Machine-learning estimates for real and hypothetical materials

Calculations on a Si-for-Sb substitution in orthorhombic O5 P1 Sb1 [#19] with ML-DD-RSH-CAM (remark: further charges may be stable) yield a (0/-1) level relative to the valence band maximum of 3.29 eV. Calculations on the (311) face of cubic Be2 Pt1 Rh1 [#225] with ML-r²SCAN yield a WF of 4.56 eV. Calculations on Ti on Ba's site in Ba2TcO4 [I4/mmm] with an ML model of the study of a defect (r2SCAN, against HSE06's band edges) (remark: further charges may be stable) yield a defect formation energy at mid-gap under the most favorable growth conditions of 3.40 eV. With ML-r2SCAN on a learned potential's paths, we obtain for Ba diffusion via vacancies in orthorhombic Al1 Ba2 Ga2 [#29] (path: the easiest) a migration energy barrier of 0.55 eV. With ML-r²SCAN, we obtain for tetragonal Mo2 Ru5 Sn6 Te1 [#121] a bare plasma frequency ω_pl of 1.40 eV. With ML-r2SCAN+rVV10, we obtain for the (100) face of orthorhombic Ba1 Ni1 Se2 [#63] (from the bulk band edges) a valence band maximum below the vacuum level of 4.24 eV. With ML-r2SCAN+rVV10 with HSE06 band edges, we obtain for Cd(0001) on MgF2(110) (rutile structure) an E_c − E_F at the interface of 2.26 eV. With ML-r2SCAN+rVV10 with HSE06 band edges, we obtain for P-3m1 SnS2 (0001) on top of P3221 SiO2 (10-10) a valence band offset E_v(SnS2) − E_v(SiO2) of 2.47 eV. Calculations on antisite Cu on the Zr sublattice in monoclinic Cu3 Na1 O6 Zr2 [#12] with ML-r2SCAN with HSE06 band edges (remark: further charges may be stable) yield a (+1/0) level relative to the valence band maximum of 0.42 eV. Calculations on the SiGe (71.875% Ge)/In0.4375Al0.1875Ga0.375As heterojunction, strained to Si0.75Ge0.25 (001) with ML-HSE06 + spin-orbit coupling (remark: this method failed a lab check) yield a conduction band offset E_c(In0.4375Al0.1875Ga0.375As) − E_c(Si0.28125Ge0.71875) of -0.11 eV. Calculations on orthorhombic Co15 Ni2 Sn1 [#63] with ML-r²SCAN yield an estimated bandgap energy of 0.00 eV. Calculations on O diffusion via vacancies in monoclinic Al2 Ga1 O6 Rh1 [#13] (ion charge: -2, path: the easiest) with ML-HSE06 on a learned potential's paths yield a migration energy barrier of 1.50 eV. Calculations on the AlGaAs (50% Al)/Ge heterojunction, strained to GaAs (001) with ML-HSE06 + spin-orbit coupling (remark: this method failed a lab check) yield a valence band offset E_v(Al0.5Ga0.5As) − E_v(Ge) of -0.90 eV. Calculations on amorphous SiO2-Ga2O3-SnO2 (30.6 mol% SnO2 and 17.6 mol% Ga2O3, balance SiO2) with ML-r2SCAN+rVV10 (remark: a learned potential made the glass) yield a ρ of 4.08 g/cm^3. With ML-r2SCAN with HSE06's shift, we obtain for amorphous Ta86In14 oxide (remark: a learned potential made the glass; this method failed a lab check) an estimated Tauc gap of 4.62 eV. Calculations on amorphous TiO2-Ta2O5-K2O (25.6 mol% Ta2O5 and 2.6 mol% K2O, balance TiO2) with ML-r2SCAN with HSE06's shift (remark: a learned potential made the glass; this method failed a lab check) yield an estimated Tauc gap of 4.18 eV. Calculations on amorphous In49Hf29Ba22 oxide with ML-r2SCAN+rVV10 (remark: a learned potential made the glass) yield a Young's modulus of elasticity of 86 GPa. Calculations on the Ge/In0.1875Al0.8125As0.5625P0.4375 heterojunction, strained to GaAs (110) with ML-HSE06 + spin-orbit coupling (remark: this method failed a lab check) yield a valence band offset E_v(Ge) − E_v(In0.1875Al0.8125As0.5625P0.4375) of 1.27 eV. Calculations on tetragonal Pt5 Sb4 V1 [#123] with ML-r²SCAN yield a bare plasma frequency ω_pl of 4.51 eV. With ML-r²SCAN, we obtain for hexagonal In3 Pt2 Zr3 [#189] a bare plasma frequency ω_pl of 3.39 eV. Calculations on a Fe-for-S substitution in orthorhombic Ge1 Na2 S3 [#36] (in the growth that favours it most) with ML-r2SCAN with HSE06 band edges (remark: further charges may be stable) yield a defect formation enthalpy with the Fermi energy at midgap of 2.58 eV. With ML-r²SCAN, we obtain for Ra2PbUO6 [P21/c] a bulk modulus of 91 GPa. Calculations on P42/mnm Bi2MgO6 (101) grown on Pnma YF3 (010) with ML-r2SCAN+rVV10 (remark: this method failed a lab check) yield an ideal work of separation of 0.90 J/m². With ML-r2SCAN+rVV10, we obtain for monoclinic Bi1 Cs2 Ga1 [#15] a shear modulus of 5.3 GPa.